ML estimates (not calculations):

interface between Al3Sc (111) and β-gallia-type Al2O3 (100)
functional: ML-r²SCAN+rVV10 with HSE06 band edges
electron injection barrier: 2.57 eV

(110)-oriented Ba1 Cd1 Ge1 O4 surface [Ama2]
functional: ML-r²SCAN+rVV10
ionisation energy: 6.01 eV